Estimates, from a fitted model

Columns: ML-estimated resistivity [μΩ-cm]; ML-estimated linear expansion coefficient [10⁻⁶/K]; ML-estimated bulk modulus [GPa]; ML-estimated Young modulus [gigapascals]; ML-estimated isotropic shear modulus [gigapascals]
Tb0.7Ho0.3 (P63/mmc, No. 194) = 122 10.6 39.6 58 23
Ru2As = 174 9.9 219 200 76
EuBa1.25Ni0.75As2 = 220 16.0 42.2 63 25
Eu3Ir4Si4 = 195 9.4 131 150 59
VGeP = 134 11.0 145 240 100
Sr3Al2Ga2 = 81 18.6 38.2 58 24
Y3Ga = 131 11.6 52 75 29
Al0.89Zn0.2B1.8 (P6/mmm, No. 191) = 6.9 10.0 164 280 110
V8Ga0.33Fe0.67 = 63 8.8 174 150 59
HfNbTaMnC4 = 109 8.3 272 400 170